ML-HSE gives Ga<sub>8</sub>Ra<sub>8</sub>Se<sub>15</sub>S<sub>5</sub> (P-3m1) a predicted bandgap of 2.16 eV. ML-r2SCAN with HSE06 band edges predicts that the InGaP<sub>2</sub>(001)/Ta<sub>2</sub>Ni interface (remark: this method failed a lab check) has a Schottky barrier to the conduction band of 0.83 eV. ML-r²SCAN predicts that melt-quenched amorphous BaO/In2O3-doped SiO2 (7.1 mol% BaO and 2 mol% In2O3) (remark: a learned potential made the glass) has a low-frequency dielectric constant of 4.95. ML-r²SCAN gives a Pd<sub>2</sub>AgCo(211) slab (Fm-3m) a work function of 4.52 eV. ML-GGA-PBEsol predicts that a Ta<sub>2</sub>Zr<sub>3</sub>As<sub>4</sub>(12-30) slab (P3) has a work function of 3.94 eV. ML-HSE06 with spin–orbit coupling gives the Al<sub>0.375</sub>Ga<sub>0.625</sub>As<sub>0.75</sub>P<sub>0.25</sub>/AlAsP (75% P) interface, strained to InP (001) (remark: this method failed a lab check) an electron barrier from the first layer into the second layer of -0.32 eV. ML-r²SCAN gives InPtMg<sub>2</sub> (P4/mmm) a plasma energy ħω_p of 7.46 eV. ML-r²SCAN gives the ZnTe(001)/VPd<sub>3</sub> interface an interface energy E<sub>int</sub> of 0.60 J/m^2.